Rough figures, taken from calculations and perturbed at random

## monoclinic HfO2 in P21/c, Sn on Hf's site next to a vacancy of O
approximate HSE06 results
depth of the +2/0 level below the CBM: 2.6 eV